# Properties predicted by machine learning (not calculations)

* HfNi on amorphous ZrO2: ML-DFT-r2SCAN (remark: a learned potential made the glass) W$_{sep}$ (unrelaxed) 3.81 J/m²
* crystalline OsRu on amorphous HfSiO4 with 7 O/nm² between them: ML-DFT-r2SCAN (remark: a learned potential made the glass) W$_{sep}$ (unrelaxed) 0.72 J/m²
* Ti$_3$Ru/a-SiO$_2$: ML-DFT-r2SCAN (remark: a learned potential made the glass) W$_{sep}$ (unrelaxed) 3.02 J/m²
* Pb$_3$Sn/a-HfSiO$_4$: ML-DFT-r2SCAN (remark: a learned potential made the glass) W$_{sep}$ (unrelaxed) 0.17 J/m²
* Ti$_3$W/a-ZrO$_2$: ML-DFT-r2SCAN (remark: a learned potential made the glass) W$_{sep}$ (unrelaxed) 4.30 J/m²
* Cu/a-SiO$_2$: ML-DFT-r2SCAN (remark: a learned potential made the glass) W$_{sep}$ (unrelaxed) 0.46 J/m²
* largely disordered ReY/a-HfO$_2$, with 4.5 interfacial O atoms per nm²: ML-DFT-r2SCAN (remark: a learned potential made the glass) W$_{sep}$ (unrelaxed) 3.91 J/m²
* ZnTi on amorphous HfO2: ML-DFT-r2SCAN (remark: a learned potential made the glass) W$_{sep}$ (unrelaxed) 2.71 J/m²